cubic RbCl(110)/tetragonal NbBO$_4$(100) by ML-r²SCAN+rVV10 (remark: this method failed a lab check) => work of separation 0.49 J/m²
Pt$_3$ZnMn$_9$Sc$_2$Mg$_5$ (Amm2, orthorhombic) by ML-r2SCAN meta-GGA => plasma frequency 1.99 eV
cubic GaSb(111)A contacted by cubic Cu(100), fit 2 by ML-r²SCAN+rVV10 with HSE06 band edges (remark: this method failed a lab check) => electron barrier 0.56 eV
Cr6US8 (R-3), (10-11) surface by ML-RPBE => adsorption energy of N by RPBE 0.07 eV
Bi2TeSe (P-6) by ML-r²SCAN+rVV10 => plasma frequency 4.67 eV
YWN$_3$ (yttrium tungsten nitride) (C2/c, monoclinic), S replacing N by an ML model of the study of a defect (r²SCAN, against HSE06's band edges) (remark: further charges may be stable) => defect's formation energy in mid-gap, under the growth that favours it 1.51 eV
a-HfSiO$_4$ with a crystalline Zr$_3$Mo metal gate by ML-r2SCAN meta-GGA (remark: a learned potential made the glass; this method failed a lab check) => effective work function 3.90 eV
MgY$_2$GaZn intermetallic (P4/mmm, tetragonal), (100) face by ML-r2SCAN meta-GGA => surface energy 1.13 J/m2
InMgSbSe(11$\bar{2}$0) slab (R3m, rhombohedral) by ML-RPBE => adsorption energy of O by RPBE 0.27 eV
orthorhombic CoB(110)/cubic ZnTe(110) by ML-r²SCAN+rVV10 (remark: this method failed a lab check) => work of separation 1.47 J/m²
Ir (Fm$\bar{3}$m, cubic), dilute Al dopant by ML-r2SCAN meta-GGA => heat of solution from its element -1.69 eV
non-crystalline Sc–Si–O (23 at.% Sc, 14.1 at.% Si and 62.8 at.% O) by ML-r²SCAN+rVV10 (remark: a learned potential made the glass) => Young's modulus 105 GPa